TaNiCuAl [Cmme, no. 67] / ML-DFT-r2SCAN / shear modulus 77 GPa